Machine-learning estimates for materials that may not exist (not calculations).

* PbCoSiO<sub>4</sub> [#173], temperature: 300 K: ML-r2SCAN+U+rVV10 κ<sub>L</sub> (isotopically pure) 1.16 W/mK
* β-Al0.5In0.5GaO3/β-Al0.25Ga1.75O3 on β-Al0.5In0.25Ga1.25O3(001): an ML model of a dielectric-dependent hybrid + spin-orbit coupling (remark: this method failed a lab check) electron barrier from β-Al<sub>0.5</sub>In<sub>0.5</sub>GaO<sub>3</sub> into β-Al<sub>0.25</sub>Ga<sub>1.75</sub>O<sub>3</sub> 0.18 eV
* bismuth (Bi) [#12], dilute-limit Sr incorporation: ML-r2SCAN+rVV10 heat of solution ΔH<sub>sol</sub> from the pure element -1.65 eV
* Zr<sub>3</sub>MnAl<sub>4</sub>Co<sub>4</sub>Cu<sub>3</sub>Ni [#216]: ML-DFT (r2SCAN) bulk elastic modulus 144 GPa
* a-SiO<sub>2</sub>/a-HfO<sub>2</sub> (Pt oxide layer, 3.6×10¹⁴ cations cm⁻²): ML-DFT (r2SCAN) (remark: a learned potential made the glass; this method failed a lab check; the HfO2 is largely crystalline) threshold voltage shift ΔV<sub>th</sub> -0.382 V
* arsenic trisulfide (As<sub>2</sub>S<sub>3</sub>) [#166], (01-12)-oriented surface, from the bulk band edges: ML-r2SCAN+rVV10 E<sub>vac</sub> − E<sub>VBM</sub> 5.49 eV
* Pt2Sc2O7 [Fd-3m]: ML-DFT (r2SCAN) r2SCAN-calculated ε<sub>inf</sub> 6.85
* BaAgSb(10-10) (P6<sub>3</sub>/mmc)/ZnGeAs<sub>2</sub>(110) (I-42d) heterointerface: ML-r2SCAN+rVV10 with HSE06 band edges hole barrier from BaAgSb into ZnGeAs<sub>2</sub> 0.71 eV
* Na<sub>3</sub>NiF<sub>5</sub> [#63]: ML-hybrid DFT (HSE06) high-frequency dielectric constant 1.96
* MgIr2 on SiGe(110): ML-r2SCAN with HSE06 band edges (remark: this method failed a lab check) electron injection barrier 0.74 eV
* BaNb2O6 [R3m]: ML-DFT (r2SCAN) bulk elastic modulus 114 GPa
* Li3Ga3SiTe4Se4 [Pc], (010) surface: ML-r2SCAN+rVV10 surface energy 0.44 J/m²
* Zr4Ta6NiPd [P-62m]: ML-DFT (r2SCAN) E<sub>f</sub> -0.14 eV/atom
* amorphous B<sub>54</sub>C<sub>20</sub>H<sub>26</sub> (at.%, mass density 2.203 g cm⁻³): ML-r2SCAN+rVV10 (remark: a learned potential made the glass) formation energy E<sub>f</sub> 0.20 eV/atom
* Al8O7Cl8 [P21/m], O vacancy: ML-hybrid DFT (HSE06) (remark: further charges may be stable) (0/+) donor level above the valence band 1.39 eV
* amorphous Ge<sub>0.9</sub>La<sub>0.1</sub>O<sub>1.418</sub>N<sub>0.355</sub>: ML-hybrid DFT (HSE06) (remark: a learned potential made the glass) estimated band gap including tail states 3.75 eV
* RbAs [#19], temperature: 300 K: ML-r2SCAN+rVV10 κ<sub>L</sub> (isotopically pure) 0.54 W/mK
* Te(10-10) (P3<sub>1</sub>21)/Ba<sub>2</sub>BiSbO<sub>6</sub>(01-12) (R-3) heterointerface: ML-r2SCAN+rVV10 with HSE06 band edges hole barrier from Te into Ba<sub>2</sub>BiSbO<sub>6</sub> 0.75 eV
* amorphous Ge<sub>31</sub>As<sub>6</sub>Sb<sub>5</sub>Te<sub>36</sub>S<sub>22</sub>: ML-r2SCAN+D3 (remark: a learned potential made the glass) estimated band gap excluding tail states 1.18 eV
* CaNbRh [P4/nmm]: ML-DFT (r2SCAN) E<sub>f</sub> -0.33 eV/atom
* Li<sub>9</sub>Y<sub>2</sub>In<sub>4</sub>Sn<sub>3</sub>O<sub>5</sub> [#163]: ML-DFT (r2SCAN) free-carrier plasma frequency 3.19 eV
* ScPt2Ge [Cmcm]: ML-DFT (r2SCAN) estimated band gap E<sub>g</sub> 0.00 eV
* HfO<sub>2</sub>(100) (Pca2<sub>1</sub>)/SnO<sub>2</sub>(100) (P4<sub>2</sub>/mnm): ML-r2SCAN+rVV10 (remark: this method failed a lab check) ideal work of separation 2.39 J/m²
* Hf<sub>2</sub>Au contact to β-Ga<sub>2</sub>O<sub>3</sub>(-201): ML-DFT (r2SCAN) γ<sub>int</sub> -4.03 J/m²
* amorphous 59.9HfO<sub>2</sub>·14La<sub>2</sub>O<sub>3</sub>·13.4Ga<sub>2</sub>O<sub>3</sub>·12.7TiO<sub>2</sub>: ML-r2SCAN+rVV10 (remark: a learned potential made the glass) formation energy E<sub>f</sub> -3.40 eV/atom
* Ti<sub>8</sub>Al<sub>2</sub>Pt<sub>3</sub>Au<sub>3</sub> [#47]: ML-DFT (r2SCAN) shear modulus μ 66 GPa
* C<sub>6</sub>H<sub>8</sub>Cl<sub>2</sub>N<sub>2</sub>O<sub>2</sub>Zn [#7], v<sub>Cl</sub>: ML-hybrid DFT (HSE06) (remark: further charges may be stable) (-/0) acceptor level above the valence band 4.67 eV
* Y<sub>5</sub>Cd<sub>2</sub>O<sub>12</sub> [#5], neutral v<sub>O</sub>, at the O-rich extreme: ML-r2SCAN+U E<sub>form</sub> -0.27 eV
* monolayer MoSSe (S side down)/CoSi<sub>2</sub>(110): ML-r2SCAN+rVV10 rigid work of separation 0.80 J/m²
* Sr<sub>2</sub>AlSnGe<sub>9</sub>Sb<sub>5</sub> [#33], Ir<sub>Ge</sub>: ML-hybrid DFT (HSE06) (remark: further charges may be stable) (-/0) acceptor level above the valence band 0.33 eV
* Sr<sub>2</sub>Ni<sub>4</sub>InSb<sub>3</sub> [#115]: ML-DFT (r2SCAN) intrinsic resistivity at 300 K 24.4 uOhm cm
* Li<sub>2</sub>Te(111) (Fm-3m)/ZrO<sub>2</sub>(110) (Fm-3m) heterointerface: ML-r2SCAN+rVV10 with HSE06 band edges hole barrier from Li<sub>2</sub>Te into ZrO<sub>2</sub> 2.35 eV